# Output of a DFT surrogate for possibly hypothetical materials (not calculations)

compound & symmetry & functional & result \\
\hline
Ba2Sr2P2O & I4/mmm & ML-r²SCAN+rVV10 & vibrational free energy at 298 K -37 meV/atom \\
Mn6ZnIn2Ni3Ir10 & Pmmm & ML-r²SCAN & current spin polarisation P 21 % \\